Neural-network predictions for materials that may not exist (not simulated directly):

Calculations on AlGaN2(010) (Pmc21) [wurtzite (10-10)]/PdGa(100) (P213) with ML-r2SCAN+rVV10 (remark: this method failed a lab check) yield a work of separation of 1.95 J m-2.
Calculations on the a-SiO2/a-HfO2 interface with Ba–Gd oxide interlayer (cation ratio 50:50) with ML-r²SCAN (remark: a learned potential made the glass; this method failed a lab check; the HfO2 is largely crystalline) yield a ΔVT of -0.970 V.
Calculations on CrBaS2 (P4/nmm, no. 129) with ML-r²SCAN yield a mean linear CTE at 300 K of 15.2 10⁻⁶/K.
Calculations on TaNi2 on BAs(001) with ML-r²SCAN yield an areal energy density of the interface of 1.20 J m-2.
With ML-PBEsol, we obtain for the Zn4Ir (110) surface (I4/m, no. 87) an E_vac − EF of 3.77 eV.
Calculations on Nb3Te(110) (Pm-3n)/MoTe2(0001) (P63/mmc), coincidence cell 2 with ML-r2SCAN+rVV10 (remark: this method failed a lab check) yield a work of separation of 1.75 J m-2.
With ML-r2SCAN+rVV10, we obtain for SrSbIBr12 (P1, no. 1) a ΔHf of -0.71 eV atom⁻¹.
With ML-r2SCAN+rVV10, we obtain for Ba–Te–Se glass (12 at.% Ba, 33 at.% Te and 55 at.% Se) (remark: a learned potential made the glass) a mass density (ρ) of 5.11 g/cm³.